Output of a DFT surrogate for known or invented materials.

* HfSiO4 with a CoCr metal gate, with 4.5 O/nm² at the interface: ML-DFT (r2SCAN) (remark: a learned potential made the glass; this method failed a lab check) effective work function 4.91 eV
* HfO2 with a crystalline AgW metal gate, with 2 O/nm² at the interface: ML-DFT (r2SCAN) (remark: a learned potential made the glass; this method failed a lab check) effective work function 4.21 eV
* HfSiO4 with a MoRh metal gate, with 4.5 O/nm² at the interface: ML-DFT (r2SCAN) (remark: a learned potential made the glass; this method failed a lab check) effective work function 5.04 eV
* La3Au on amorphous HfO2 with 2 O/nm² between them: ML-DFT (r2SCAN) (remark: a learned potential made the glass; this method failed a lab check) effective work function 3.30 eV
* HfSiO4 with a crystalline Hf3TiC4 metal gate: ML-DFT (r2SCAN) (remark: a learned potential made the glass; this method failed a lab check) effective work function 4.87 eV
* largely disordered La3Hf on amorphous HfO2: ML-DFT (r2SCAN) (remark: a learned potential made the glass; this method failed a lab check) effective work function 3.33 eV
* HfO2 with a Rh3Ir metal gate: ML-DFT (r2SCAN) (remark: a learned potential made the glass; this method failed a lab check) effective work function 4.69 eV
* HfO2 with a Ru3Ga metal gate: ML-DFT (r2SCAN) (remark: a learned potential made the glass; this method failed a lab check) effective work function 4.29 eV
* LaZn on amorphous SiO2: ML-DFT (r2SCAN) (remark: a learned potential made the glass; this method failed a lab check) effective work function 3.16 eV
* ZnLa on amorphous HfO2: ML-DFT (r2SCAN) (remark: a learned potential made the glass; this method failed a lab check) effective work function 3.31 eV
* Al2O3 with a Ru3Au metal gate: ML-DFT (r2SCAN) (remark: a learned potential made the glass; this method failed a lab check) effective work function 4.70 eV
* SiO2 with an AlSi metal gate: ML-DFT (r2SCAN) (remark: a learned potential made the glass; this method failed a lab check) effective work function 3.93 eV
* ZrO2 with a crystalline Ru3Nb metal gate: ML-DFT (r2SCAN) (remark: a learned potential made the glass; this method failed a lab check) effective work function 4.20 eV
* SiO2 with a GaPt metal gate: ML-DFT (r2SCAN) (remark: a learned potential made the glass; this method failed a lab check) effective work function 4.31 eV
* CaAl on amorphous ZrO2: ML-DFT (r2SCAN) (remark: a learned potential made the glass; this method failed a lab check) effective work function 3.54 eV
* Al2O3 with a crystalline TaZrN2 metal gate: ML-DFT (r2SCAN) (remark: a learned potential made the glass; this method failed a lab check) effective work function 4.53 eV
* HfSiO4 with a largely disordered Ir metal gate, with 4.5 O/nm² at the interface: ML-DFT (r2SCAN) (remark: a learned potential made the glass; this method failed a lab check) effective work function 5.97 eV
* crystalline Y3WN4 on amorphous ZrO2 with 7 O/nm² between them: ML-DFT (r2SCAN) (remark: a learned potential made the glass; this method failed a lab check) effective work function 3.86 eV
* HfO2 with a Lu3Tc metal gate: ML-DFT (r2SCAN) (remark: a learned potential made the glass; this method failed a lab check) effective work function 3.29 eV
* crystalline HfTa on amorphous Al2O3: ML-DFT (r2SCAN) (remark: a learned potential made the glass; this method failed a lab check) effective work function 3.71 eV
* Al2O3 with a crystalline Ir3NbN4 metal gate: ML-DFT (r2SCAN) (remark: a learned potential made the glass; this method failed a lab check) effective work function 4.90 eV
* Al2O3 with a largely disordered Ni3Sr metal gate: ML-DFT (r2SCAN) (remark: a learned potential made the glass; this method failed a lab check) effective work function 3.40 eV
* crystalline RhTa on amorphous Al2O3 with 2 O/nm² between them: ML-DFT (r2SCAN) (remark: a learned potential made the glass; this method failed a lab check) effective work function 4.34 eV
* ZrO2 with a crystalline NbWC2 metal gate, with 7 O/nm² at the interface: ML-DFT (r2SCAN) (remark: a learned potential made the glass; this method failed a lab check) effective work function 4.29 eV